{"formula": "CoB₂O₄", "sg": "P1", "xc": "ML-r2SCAN+U", "predicted band gap [eV]": 3.4}